Surrogate-model predictions

Q: What does surrogate r²SCAN+rVV10 give for rhombohedral LiPb(011̄2) covered by tetragonal W₅Si₃(101)?
A: The separation work is 1.8 J/m².

Q: What does surrogate r²SCAN+rVV10 give for cubic LaZn(100) covered by tetragonal Nb₃Si(100)?
A: The separation work is 3.16 J/m².

Task: estimate the surrogate r²SCAN+rVV10 result for Pmn21 Cu2MgSiSe4(010) on P-1 Bi4O7(010).
Answer: separation work 0.34 J/m²

Task: estimate the surrogate r²SCAN+rVV10 result for cubic Yb(111) covered by cubic YIr₂(111).
Answer: separation work 2.83 J/m²

Q: What does surrogate r²SCAN+rVV10 give for orthorhombic Ag₂SO₄(001) covered by cubic YPt₃(111) (remark: this method failed a lab check: work of separation)?
A: The separation work is 2.1 J/m².

Q: What does surrogate r²SCAN+rVV10 give for rhombohedral KNdTe₂(101̄1) covered by tetragonal InPS₄(100)?
A: The separation work is 0.45 J/m².

Task: estimate the surrogate r²SCAN+rVV10 result for fcc Ag(111) covered by tetragonal Zr₂Ni(110).
Answer: separation work 2.71 J/m²

Q: What does surrogate r²SCAN+rVV10 give for Pm-3m BaNbO3(100) on P4/nmm ZrSiSe(001)?
A: The separation work is 1.18 J/m².

Task: estimate the surrogate r²SCAN+rVV10 result for Fm-3m Rb2S(111) on P63mc CdBr2(0001) [4H polytype].
Answer: separation work 0.19 J/m²

Task: estimate the surrogate r²SCAN+rVV10 result for trigonal Se(101̄0) covered by rhombohedral SrSn₂As₂(0001) (remark: this method failed a lab check: work of separation).
Answer: separation work 0.33 J/m²

Task: estimate the surrogate r²SCAN+rVV10 result for cubic YZn(110) covered by cubic Cu₃Au(100).
Answer: separation work 3.05 J/m²

Q: What does surrogate r²SCAN+rVV10 give for I4/mcm CuAl2(101) on I4/mmm Tb2O2Te(102) (remark: this method failed a lab check: work of separation)?
A: The separation work is 1.16 J/m².

Task: estimate the surrogate r²SCAN+rVV10 result for a film of Ti(0001) on KBr(001) (remark: this method failed a lab check: a work of adhesion's change between two substrates).
Answer: ideal work of separation (W_sep) 0.59 J/m²

Task: estimate the surrogate r²SCAN+rVV10 result for a film of CuAu(101) on Mo₂N(100) (remark: this method has passed no lab check, and failed one on pairs that react).
Answer: ideal work of separation (W_sep) 2.73 J/m²

Q: What does surrogate r²SCAN+rVV10 give for hexagonal PdTe(101̄0) covered by fcc Rh(111)?
A: The separation work is 2.4 J/m².

Task: estimate the surrogate r²SCAN+rVV10 result for cubic GaN(110) covered by hexagonal Ti₂InN(101̄0) (remark: this method failed a lab check: work of separation).
Answer: separation work 1.82 J/m²

Q: What does surrogate r²SCAN+rVV10 give for orthorhombic LaScO₃(001) covered by rhombohedral AgScO₂(0001)?
A: The separation work is 1.13 J/m².

Q: What does surrogate r²SCAN+rVV10 give for cubic BaSnO₃(110) covered by L12 Ni₃Si(110) (remark: this method failed a lab check: work of separation)?
A: The separation work is 2.31 J/m².

Task: estimate the surrogate r²SCAN+rVV10 result for trigonal PtSe₂(0001) covered by Td-TaIrTe₄(001).
Answer: separation work 0.34 J/m²

Q: What does surrogate r²SCAN+rVV10 give for R-3c InBO3(10-11) on R-3 ZnPtF6(01-12)?
A: The separation work is 0.52 J/m².

Q: What does surrogate r²SCAN+rVV10 give for cubic Nb₃Sn(110) covered by bcc K(110)?
A: The separation work is 1.16 J/m².

Task: estimate the surrogate r²SCAN+rVV10 result for proustite Ag₃AsS₃(112̄0) covered by tetragonal Sr₂TiO₄(001).
Answer: separation work 0.62 J/m²

Q: What does surrogate r²SCAN+rVV10 give for sillenite Bi₁₂GeO₂₀(110) covered by orthorhombic BiInO₃(010)?
A: The separation work is 0.75 J/m².

Q: What does surrogate r²SCAN+rVV10 give for I4/mcm TiSb2(110) on Fddd TiSi2(111)?
A: The separation work is 1.98 J/m².